Estimated by a model fitted to DFT

With estimated r2SCAN+rVV10, we obtain for MgAl2O4(100) (Fd-3m) on InGaAs2(001) (P-4m2) [zincblende (100)] a work of separation of 1.27 J m-2. Calculations on P-3m1 Ag2F(10-10) on Fm-3m Co2FeAl(111) with estimated r2SCAN+rVV10 yield a work of separation of 2.29 J m-2. With estimated r2SCAN+rVV10, we obtain for Os(0001)/Si-terminated W5Si3(110) (W5Si3 type) (remark: this method has passed no lab check, and failed one on pairs that react) a work of separation of 4.17 J m-2. Calculations on Cmc21 Rb2Se3(110) on I4/mcm CsN3(100) with estimated r2SCAN+rVV10 yield a work of separation of 0.38 J m-2. Calculations on MoP(0001) (P-6m2) on PbClF(001) (P4/nmm) with estimated r2SCAN+rVV10 (remark: this method failed a lab check: work of separation) yield a work of separation of 1.31 J m-2. Calculations on Nd(0001) (P63/mmc) on K3Bi(0001) (P63/mmc) with estimated r2SCAN+rVV10 (remark: this method failed a lab check: work of separation) yield a work of separation of 0.44 J m-2. Calculations on Zr(10-10) (P63/mmc) on Cu2ZnGeS4(103) (I-42m) with estimated r2SCAN+rVV10 (remark: this method failed a lab check: work of separation) yield a work of separation of 3.36 J m-2. Calculations on Pmc21 ScAlN2(110) [wurtzite (10-10)] on R-3m RbLaS2(10-11) with estimated r2SCAN+rVV10 yield a work of separation of 0.98 J m-2. With estimated r2SCAN+rVV10, we obtain for Pd7Se2(100) (P21/c) on V2O5(001) (P21/m) (remark: this method failed a lab check: work of separation) a work of separation of 0.67 J m-2. With estimated r2SCAN+rVV10, we obtain for Au(111)/Ti2N(110) (anti-rutile type) (remark: this method has passed no lab check, and failed one on pairs that react) a work of separation of 3.34 J m-2. With estimated r2SCAN+rVV10, we obtain for TiAl(101)/PbF2(110) (fluorite type) (remark: this method failed a lab check: a work of adhesion's change between two substrates) a work of separation of 1.31 J m-2. With estimated r2SCAN+rVV10, we obtain for YSi2(10-10) (P6/mmm) on Zr3Te(101) (I-4) a work of separation of 2.51 J m-2.